Predictions of a model fitted to DFT (not simulated directly):

ML-HSE run on Cs6RbZn2Pt3Cl17 (R3m, no. 160) finished: optical permittivity ε_opt = 2.9
ML-HSE06, on the structure from r²SCAN+U run on NiTe6O13 (R-3, no. 148) finished: optical permittivity ε_opt = 4.7
ML-r²SCAN run on CaLuNbTe3O13 (P-1, no. 2) finished: optical permittivity ε_opt = 4.4
ML-r²SCAN run on NbSbO5 (P63/mmc, no. 194) finished: optical permittivity ε_opt = 4.3
ML-r²SCAN run on CaMgTiO4 (Pnma, no. 62) finished: optical permittivity ε_opt = 3.4
ML-r²SCAN and r²SCAN+rVV10 run on SiP4O8 (F-43m, no. 216) finished: optical permittivity ε_opt = 2.9
ML-r²SCAN run on C13H14ClN3O2 (P3m1, no. 156) finished: clamped-ion permittivity ε_∞ computed with the r2SCAN functional = 2.8
ML-HSE run on Ag2NaAl6F21 (C2, no. 5) finished: optical permittivity ε_opt = 2.0
ML-r²SCAN and r²SCAN+rVV10 run on Pd3V2S8 (P-3m1, no. 164) finished: optical permittivity ε_opt = 8
ML-r²SCAN run on lanthanum niobate (P21/c, no. 14) finished: optical permittivity ε_opt = 4.8
ML-r²SCAN and HSE06 run on BaVIn3TeWO12 (P312, no. 149) finished: optical permittivity ε_opt = 3.9
ML-r²SCAN run on Ga5RbO5 (C222, no. 21) finished: clamped-ion permittivity ε_∞ computed with the r2SCAN functional = 4.3
ML-PBE0 run on YMgB5O10 (Pbcn, no. 60) finished: optical permittivity ε_opt = 2.7
ML-r²SCAN+U and HSE06 run on Cs2PdSiO5 (P4/nmm) finished: optical permittivity ε_opt = 3.3
ML-HSE run on SrCu2Se2 (Pnma) finished: optical permittivity ε_opt = 7.6
ML-r²SCAN run on Gd2WO6 (P42/mnm) finished: optical permittivity ε_opt = 4.7